Surrogate-model predictions for possibly hypothetical materials (not first-principles results)

* a-Ge2Nb2O9 in contact with GaN: ML-r2SCAN with hybrid band edges (remark: a learned potential made the glass; this method failed a lab check) band offset CBM(Ge2Nb2O9) − CBM(GaN) 1.14 eV
* Ag2ZnP2S6 (No. 15): ML-HSE predicted band gap Eg 3.06 eV
* Y (P4132), dilute Cr solute: ML-r²SCAN E_sol relative to the pure solute element 0.77 eV
* K2ZnGeS4 (I-4), Zn on Ge's site: ML-HSE (remark: further charges may be stable) (0/−1) level relative to the valence band maximum 1.20 eV
* FeAs2O4 (No. 135), Fe monovacancy: ML-HSE (remark: further charges may be stable) (+1/0) level relative to the valence band maximum 0.44 eV
* Bi6Ti3RuO18 (001) (No. 1): ML-r²SCAN E_surf 0.70 J m⁻²
* Al2Te3 (100) (No. 60): ML-r²SCAN VBM depth below vacuum 5.57 eV
* Zn0.6875Hg0.3125Se/In0.375Al0.625As0.8125P0.1875 heterojunction, strained to InP (001): ML-HSE06+SOC (remark: this method failed a lab check) band offset VBM(Hg0.3125Zn0.6875Se) − VBM(In0.375Al0.625As0.8125P0.1875) -0.24 eV
* amorphous Ge31S9Se21Te39: ML-r²SCAN (remark: a learned potential made the glass) total dielectric constant (electronic + ionic) 16.1
* amorphous Si0.82Ti0.18OxNy (N/(N+O) = 0.16): ML-r²SCAN (remark: a learned potential made the glass) predicted bandgap energy with band tails included 2.29 eV
* β-Ga1.25Al0.75O3/β-Ga0.75Al1.25O3 heterojunction, strained to β-Al1.25Ga0.75O3 (010): an ML model of a dielectric-dependent hybrid+SOC (remark: this method failed a lab check) band offset VBM(β-Al0.75Ga1.25O3) − VBM(β-Al1.25Ga0.75O3) 0.09 eV
* P42/mnm Ti2N(110) on R3m Ga3PO7(11-20): ML-r2SCAN+rVV10 with HSE06 band edges (remark: this method failed a lab check) n-type Schottky barrier 0.79 eV
* GaP0.3125As0.6875/Al0.0625Ga0.9375As0.1875Sb0.8125 heterojunction, strained to In0.375Al0.625As (001): ML-HSE06+SOC (remark: this method failed a lab check) band offset CBM(Al0.0625Ga0.9375As0.1875Sb0.8125) − CBM(GaAs0.6875P0.3125) 0.36 eV
* amorphous Ge13Te87: ML-r2SCAN+D3 (remark: a learned potential made the glass) predicted bandgap energy with band tails omitted 0.90 eV
* a-Al2O3 with a largely disordered LaMo overlayer: ML-r²SCAN (remark: a learned potential made the glass) unrelaxed W_sep 3.41 J m⁻²
* Ge3Sb4 (No. 11): ML-HSE06 with spin-orbit coupling predicted band gap Eg 0.04 eV
* MnGaSi (No. 65): ML-GGA-PBEsol electrical resistivity at 300 K 42.4 uOhm cm
* CuNi2GaTe4 (No. 121), neutral Ni monovacancy, at the Ni-rich extreme: ML-r2SCAN+rVV10 formation energy 0.41 eV
* amorphous Ga21Ge19S60: ML-r2SCAN+D3 (remark: a learned potential made the glass) formation energy E_f -0.49 eV per atom
* Mn2NbV7Mo7Pt23 (P-6m2): ML-r²SCAN predicted band gap Eg 0.00 eV
* 2L-SrHBr: ML-r2SCAN+rVV10 (remark: this method failed a lab check) work of separation W_sep 0.320 J m⁻²
* Ba2TiS4 (No. 14): ML-r2SCAN+rVV10 G-modulus 16.4 GPa
* Mg0.6875Hg0.3125Se/In0.1875Ga0.8125P0.25Sb0.75 heterojunction, strained to InAs (001): ML-HSE06+SOC (remark: this method failed a lab check) band offset VBM(Hg0.3125Mg0.6875Se) − VBM(In0.1875Ga0.8125P0.25Sb0.75) -1.49 eV
* BaCu2GeSeS3 (P21/c), (010) surface, from the bulk band edges: ML-r2SCAN+rVV10 VBM depth below vacuum 4.83 eV
* Ba2Sr(VO)2(PO4)4 (Pc): ML-r²SCAN hole effective mass 11.5 m_e
* Y7Os2Te2 (No. 44): ML-r²SCAN predicted band gap Eg 0.00 eV
* Ga0.75In0.25As/InP heterojunction, strained to InAs0.25P0.75 (001): ML-HSE06+SOC (remark: this method failed a lab check) band offset CBM(InP) − CBM(In0.25Ga0.75As) 0.29 eV
* BaGa2In2 (No. 129), In_Ga + Ga_In antisite pair, charge: 0: ML-r²SCAN E_f (close antisite pair) 0.13 eV
* BaSm2PdO5 (No. 62): ML-r²SCAN formation energy -2.89 eV per atom
* Al0.875In0.125N/In0.1875Al0.3125Ga0.5N heterojunction, strained to AlN (0001): ML-HSE06+SOC (remark: this method failed a lab check) band offset VBM(In0.125Al0.875N) − VBM(In0.1875Al0.3125Ga0.5N) -0.53 eV
* Ba6In2OF (No. 225): ML-r2SCAN+rVV10 predicted band gap Eg 0.00 eV
* amorphous In6P33Sr43Te18: ML-r2SCAN+rVV10 (remark: a learned potential made the glass) ΔEf -1.09 eV per atom